ML estimates (not calculations).

amorphous HfO2-CaO (molar ratio 60:40)
functional: ML-r2SCAN
remark: a learned potential made the glass
static dielectric constant ε_0: 16.3

amorphous MgO-Ta2O5-La2O3 (molar ratio 66.7:22:11.3)
functional: ML-r2SCAN
remark: a learned potential made the glass
static dielectric constant ε_0: 16.9

amorphous La37Se37Hf26
functional: ML-r2SCAN
remark: a learned potential made the glass
static dielectric constant ε_0: 21.1

amorphous ZrO2-MgO-La2O3 (molar ratio 56.4:37.2:6.4)
functional: ML-r2SCAN
remark: a learned potential made the glass
static dielectric constant ε_0: 20.4

amorphous ZrO2-Sc2O3 (molar ratio 82.4:17.6)
functional: ML-r2SCAN
remark: a learned potential made the glass
static dielectric constant ε_0: 23.3

amorphous Hf51Nb49 oxide
functional: ML-r2SCAN
remark: a learned potential made the glass
static dielectric constant ε_0: 20.2

amorphous H48Al33N19 (ρ = 2.284 g/cm³)
functional: ML-r2SCAN
remark: a learned potential made the glass
static dielectric constant ε_0: 7.37

amorphous Al2O3-CaO-SiO2 (molar ratio 23.5:39.5:37)
functional: ML-r2SCAN
remark: a learned potential made the glass
static dielectric constant ε_0: 8.3

amorphous Sc70Ta30 oxynitride with 39% N
functional: ML-r2SCAN
remark: a learned potential made the glass
static dielectric constant ε_0: 24.9

amorphous Ge25Sb17As22Te36
functional: ML-r2SCAN
remark: a learned potential made the glass
static dielectric constant ε_0: 29.4

amorphous Nb2O5-SnO2-ZnO (molar ratio 28.2:46.2:25.6)
functional: ML-r2SCAN
remark: a learned potential made the glass
static dielectric constant ε_0: 17.9

amorphous ZrO2-SiO2-HfO2 (molar ratio 58:28:14)
functional: ML-r2SCAN
remark: a learned potential made the glass
static dielectric constant ε_0: 15.8

amorphous Al2O3-SiO2-SrO (molar ratio 58.7:27:14.3)
functional: ML-r2SCAN
remark: a learned potential made the glass
static dielectric constant ε_0: 8.0

amorphous Si69Ba21B10 oxide
functional: ML-r2SCAN
remark: a learned potential made the glass
static dielectric constant ε_0: 6.46

amorphous Se45Ge28Te16Sb11
functional: ML-r2SCAN
remark: a learned potential made the glass
static dielectric constant ε_0: 17.3

amorphous Si0.36B0.36Zr0.28O0.71N0.74
functional: ML-r2SCAN
remark: a learned potential made the glass
static dielectric constant ε_0: 10.8